Provenance: each value below was estimated by a machine-learned model emulating the named method, and none was calculated or measured. Some random noise has been added.

Q: What is the ML-predicted HSE06 association energy (energy cost of separating the pair) for neutral defects for Fe incorporated on the Ge sublattice neighboring Ga incorporated on the Ge sublattice in zinc-blende Si0.5Ge0.5 (ordered mixed crystal)? A: 0.21 eV.
ML-predicted HSE06 | a pair made of Cu at an interstitial site and a single vacancy in germanium | binding energy Eb for neutral pair from neutral constituents (energy cost of separating the pair) | about 2.7 eV
ML-predicted HSE06 predicts the complex binding energy (neutral pair from neutral constituents, positive means attraction) for the Pd<sub>Si</sub>–Ga<sub>Ge</sub> complex in zinc-blende Si<sub>0.5</sub>Ge<sub>0.5</sub> (an ordered alloy) to be 0.3 eV.
Next is N on C's site next to interstitial Na in C (Fd-3m), where ML-predicted HSE06 puts the E_bind for neutral pair from neutral constituents (energy cost of separating the pair) at 3.2 eV.
In this work, the best-site segregation energy (interface minus semiconductor interior) for the Sb-on-Si substitution placed at the W-on-Si(100) interface (remark: an idealized interface) at the ML-predicted r2SCAN level is -1.0 eV.
The interface segregation energy (referenced to the dopant inside the semiconductor, negative if the best interface site attracts it) that ML-predicted r2SCAN assigns to a single Ti interstitial at the interface that Si(110) forms with PdCu3 (relaxed from COD 5910109) (remark: an idealized interface) is -2.2 eV.
The binding energy (positive if they attract) (between neutral defects) for the (Fe_Al + P_O) complex in corundum (Al2O3), according to ML-predicted HSE06, is 2.0 eV.
Estimated binding energy for neutral pair from neutral constituents (energy cost of separating the pair) for B on Ge's site next to interstitial Hf in diamond-cubic Ge (Fd-3m) (ML-predicted HSE06): 1.8 eV.
